Surrogate-model predictions for possibly hypothetical materials

| compound | space group | case | theory | remark | result |
|---|---|---|---|---|---|
| W alloyed with Ge (T = 750 K) | - | - | ML-r²SCAN | - | ΔG_seg at grain boundaries -1.49 eV |
| BaSi on GaN(0001) | - | - | ML-r²SCAN with HSE06 band edges | this method failed a lab check | Ec − EF at the interface 0.35 eV |
| crystalline NbZrN2/amorphous ZrO2 interface | - | - | ML-r²SCAN | a learned potential made the glass | unrelaxed work of separation 2.41 J/m^2 |
| C14H18N2S6 | P-1 | - | ML-HSE | - | predicted energy gap 2.77 eV |
| Ta2Au2C(10-10) slab | P-3m1 | - | ML-r²SCAN | - | work function 4.46 eV |
| GdF3 | Pnma | F vacancy migration, ion charge: -1, path: the easiest | ML-r²SCAN on a learned potential's paths | - | diffusion energy barrier 0.15 eV |
| gallium-germanium-sulfur glass (23 at.% Ga, 62 at.% Ge and 15 at.% S) | - | - | ML-r²SCAN+rVV10 | a learned potential made the glass | material density 4.89 g/cc |
| LuAg3O6 | P3121 | (01-12) surface, from the bulk band edges | ML-HSE | - | valence band maximum below the vacuum level 7.35 eV |
| Y2WS6(42-1) slab | C2/c | - | ML-r²SCAN | - | valence band maximum below the vacuum level 6.09 eV |
| Hf2AgB3(0001) slab | R3m | - | ML-r²SCAN | - | work function 3.69 eV |
| Mg2HgSe3 | Cc | Se antisite on the Hg site | ML-HSE | further charges may be stable | (+1/0) level relative to the valence band maximum 0.69 eV |
| HfW2–ZnSe(001) interface | - | - | ML-r²SCAN | - | interfacial energy γ 0.68 J/m^2 |
| HfNi2Si2 on ZnTe(001) | - | - | ML-r²SCAN with HSE06 band edges | this method failed a lab check | Ec − EF at the interface 1.40 eV |
| Zr3C2N | P4/nmm | - | ML-r²SCAN | - | compression modulus 244 GPa |
| monolayer SnS2 contacted by Mg(0001) | - | - | ML-r²SCAN+rVV10 with HSE06 band edges | this method failed a lab check | Ec − EF at the interface 0.50 eV |
| VMnRuIn | F-43m | - | ML-r²SCAN | - | shear modulus G 50 GPa |
| LuY3Te6 | C2 | vacancy on the Te sublattice | ML-HSE | further charges may be stable | (+1/0) level relative to the valence band maximum 1.25 eV |
| germanium-tellurium-sulfur glass (19 at.% Ge, 28 at.% Te and 53 at.% S) | - | - | ML-r²SCAN | a learned potential made the glass | static relative permittivity εr 10.8 |
| KRaGdWO6 | F-43m | Ca on K's site, in the growth that favours it most | ML-r²SCAN with HSE06 band edges | further charges may be stable | formation energy with the Fermi level at midgap -0.49 eV |
| Ac7C2N7 | Cm | - | ML-HSE | - | predicted energy gap 0.40 eV |
| BaMg6Si2As2 | I4/mmm | Ba vacancy, in the growth that favours it most | ML-r²SCAN with HSE06 band edges | further charges may be stable | formation energy with the Fermi level at midgap 1.32 eV |
| AgBa2GaTe4(110) slab | I-42m | from the bulk band edges | ML-HSE | - | valence band maximum below the vacuum level 4.04 eV |
| (Sn0.68Si0.32)O2 glass | - | - | ML-r²SCAN+rVV10 | a learned potential made the glass | E 94 GPa |
| TiPdSiAs(111) slab | P4/nmm | - | ML-r²SCAN | - | work function 4.57 eV |